compound & space group & theory & result \\
\hline
tetragonal Ag$_5$(AlF$_4$)F$_4$ & I$\bar{4}$ & ML-HSE06 hybrid DFT & ε$_{inf}$ 2.8 \\
monoclinic C$_{21}$H$_{15}$FO$_2$S & P2$_1$ & ML-r2SCAN meta-GGA & ε$_∞$ (r2SCAN) 3.0 \\
monoclinic RbOH·H$_2$O & P2$_1$/c & ML-HSE06 hybrid DFT & ε$_{inf}$ 2.2 \\
orthorhombic RaCa$_2$O$_3$ & Immm & ML-r2SCAN meta-GGA & ε$_{inf}$ 3.8 \\
orthorhombic RbSc$_4$PH$_2$O$_8$ & Pnma & ML-r2SCAN meta-GGA & ε$_∞$ (r2SCAN) 3.5 \\
trigonal BiMnSbO$_6$ & P$\bar{3}$1c & ML-HSE06, on the structure from r2SCAN+U & ε$_{inf}$ 5.6 \\
orthorhombic Al$_3$RhS$_6$ & Fdd2 & ML-HSE06 hybrid DFT & ε$_{inf}$ 6.4 \\
triclinic LuBiB$_{15}$C$_{11}$N$_{15}$Br$_{26}$Sb$_3$ & P1 & ML-r2SCAN meta-GGA & ε$_∞$ (r2SCAN) 4.3 \\
orthorhombic SrTi$_2$GeO$_6$ & Pmn2$_1$ & ML-r2SCAN meta-GGA & ε$_∞$ (r2SCAN) 5.5 \\
rhombohedral InHfTaO$_6$ & R$\bar{3}$m & ML-HSE06 hybrid DFT & ε$_{inf}$ 4.3 \\
BaMgGeS4 & Fdd2 & ML-HSE06 hybrid DFT & ε$_{inf}$ 4.2 \\
tetragonal InPS$_4$ & I$\bar{4}$ & ML-r2SCAN and HSE06 & ε$_{inf}$ 5.0 \\
monoclinic ScGa$_4$SbSe$_2$S$_7$ & P2$_1$/m & ML-r2SCAN and r2SCAN+rVV10 & ε$_{inf}$ 6.5 \\
monoclinic Y$_4$WAuClO$_{10}$ & P2$_1$ & ML-HSE06 hybrid DFT & ε$_{inf}$ 4.2 \\
cubic RbTl$_2$MoF$_6$ & Fm$\bar{3}$m & ML-HSE06 hybrid DFT & ε$_{inf}$ 2.8 \\
monoclinic Rb$_6$IBr$_5$ & C2/m & ML-HSE06 hybrid DFT & ε$_{inf}$ 2.5 \\
tetragonal Ta$_2$CoIrSn$_2$ & I$\bar{4}$2d & ML-HSE06 hybrid DFT & ε$_{inf}$ 17 \\
tetragonal Ba$_3$InHO$_4$ & I4/mcm & ML-HSE06 hybrid DFT & ε$_{inf}$ 3.9 \\
monoclinic C$_7$H$_{15}$NaO$_7$Te & P2$_1$ & ML-HSE06 hybrid DFT & ε$_{inf}$ 2.6 \\
monoclinic CuRuTeO$_6$ & C2/c & ML-PBEsol+U & ε$_{inf}$ 8 \\
Al4TeS5 & Imma & ML-r2SCAN meta-GGA & ε$_∞$ (r2SCAN) 6.4 \\
orthorhombic RuMg$_2$O$_4$ & Pmna & ML-r2SCAN meta-GGA & ε$_∞$ (r2SCAN) 5.8 \\
trigonal LaZrTaSe$_6$ & P312 & ML-PBE0 & ε$_{inf}$ 9 \\
orthorhombic Ca$_2$NiMoO$_6$ & Cmc2$_1$ & ML-HSE06 hybrid DFT & ε$_{inf}$ 4.2 \\
cubic AgMgAsS$_3$ & P2$_1$3 & ML-HSE06 hybrid DFT & ε$_{inf}$ 5.5 \\
triclinic RuC$_4$O$_4$F$_6$ & P$\bar{1}$ & ML-r2SCAN and r2SCAN+rVV10 & ε$_{inf}$ 2.5 \\
tetragonal AgCa$_2$InTe$_4$ & I$\bar{4}$2m & ML-HSE06 hybrid DFT & ε$_{inf}$ 5.8 \\
rhombohedral YMoN$_3$ & R3c & ML-r2SCAN meta-GGA & ε$_{inf}$ 11 \\
CuMgZnGaSe4 & I-4 & ML-r2SCAN meta-GGA & ε$_∞$ (r2SCAN) 6.8 \\
Ba2Gd2Ni2Ti2O11 & Pmc21 & ML-HSE06, on the structure from r2SCAN+U & ε$_{inf}$ 4.7 \\
monoclinic CsHgAlTe$_3$ & P2$_1$/c & ML-r2SCAN meta-GGA & ε$_∞$ (r2SCAN) 6.0 \\
cubic BaMg$_{19}$Ge$_3$O$_{26}$ & Fm$\bar{3}$m & ML-r2SCAN meta-GGA & ε$_{inf}$ 3.1 \\